ML estimates for materials that may not exist:

Ti$_6$CIn$_2$ in Fm$\bar{3}$m, #225 was studied in ML-r²SCAN, where its density of states at the Fermi energy including spin-orbit interaction equals 0.640 per eV per atom.

YbAu2Si2 in I4/mmm was studied in ML-r²SCAN, where its real part of the dielectric constant at a wavelength of 633 nm equals 2.1.

Sc2MnIrGa4 in Amm2 was studied in ML-r²SCAN, where its B/G ratio equals 2.01.

Within ML-r²SCAN, Hf5Sn2C3 in R-3m is found to have an imaginary part of the interband dielectric function at 2 eV of 17.6.

Within ML-r²SCAN, IrPd$_2$Ru$_5$ in I4/mmm, #139 is found to have a mean interband ε″ (800–2500 nm) of 97.3.

Within ML-r²SCAN+rVV10, Ba$_2$LaTe$_2$Cr$_4$ in C2/m, #12 is found to have a density of states at the Fermi energy including spin-orbit interaction of 0.381 per eV per atom.

Within ML-r²SCAN, Sr2YAg5S6 in C2/m is found to have a lattice vibrational free energy at 298 K of -41 meV per atom.

Within ML-r²SCAN, ZnWF6 in P-31c is found to have an electron DOS mass m$_{de}$ of 19.6 m_0.

Cu3Ni4O12Tm in Im-3 was studied in ML-r²SCAN+U, where its 44 component of the elastic stiffness tensor in Voigt notation equals 96.9 GPa.

Ga$_6$O in R$\bar{3}$m, #166 (absolute temperature 300 K) was studied in ML-r²SCAN, where its Λ$_{median}$ of heat-carrying phonons equals 26.3 nm.

SnLiGa$_2$ in I4$_1$/amd, #141 was studied in ML-r²SCAN, where its reflectance at 633 nm equals 76.3 %.

Pd$_2$Al in I4/mmm, #139 was studied in ML-r²SCAN+rVV10, where its E$_{coh}$ equals 4.96 eV/atom.